tetragonal Rb₃KLi₂Fe₂F₁₂ (203) in P4/nmm by ML-r2SCAN meta-GGA => specific surface energy 0.41 J m⁻²
Mn2GeO6 in P-31m, (11-20) surface by ML-r2SCAN meta-GGA => specific surface energy 1.48 J m⁻²
DyAg5Al7 in Imm2, (101) surface by ML-r2SCAN meta-GGA => specific surface energy 1.12 J m⁻²
orthorhombic intermetallic BaAg₃Al₅ (001) in Cmcm by ML-DFT (PBEsol) => specific surface energy 0.99 J m⁻²
cubic intermetallic LaCu₄Zn (100) in F4̄3m by ML-r2SCAN meta-GGA => specific surface energy 1.22 J m⁻²
cubic intermetallic ZrNbRh₄ (210) in F4̄3m by ML-r2SCAN meta-GGA => specific surface energy 2.24 J m⁻²
CrNi3P4 in Pm, (011) surface by ML-r2SCAN meta-GGA => specific surface energy 1.07 J m⁻²
hexagonal Pd₆GaSb₂ (palladium gallium antimonide) in P6̄2m, (101̄1) face by ML-r2SCAN meta-GGA => specific surface energy 1.11 J m⁻²
cubic intermetallic Ti₈Ta₁₇W₇ (111) in Fm3̄m by ML-r2SCAN meta-GGA => specific surface energy 2.71 J m⁻²
orthorhombic intermetallic PtMgCu₄ (001) in Cmmm by ML-r2SCAN meta-GGA => specific surface energy 1.58 J m⁻²
monoclinic Y₁₀Sb₄O₂₅ (101) in Pm by ML-r2SCAN+rVV10 => specific surface energy 1.28 J m⁻²
Ti5Nb5Si4Ge2 in I-4m2, (001) surface by ML-r2SCAN meta-GGA => specific surface energy 2.16 J m⁻²
rhombohedral Te₆BiO₁₂ (0001) in R3̄ by ML-r2SCAN meta-GGA => specific surface energy 0.14 J m⁻²
monoclinic IAsO₂F₈ (101̄) in P2₁/c by ML-r2SCAN+rVV10 => specific surface energy 0.17 J m⁻²
triclinic Rb₄SnGeTe₆ (11̄0) in P1 by ML-r2SCAN+rVV10 => specific surface energy 0.23 J m⁻²
monoclinic Y₅PdSe₄ (yttrium palladium selenide) in C2/m, (110) face by ML-r2SCAN meta-GGA => specific surface energy 0.85 J m⁻²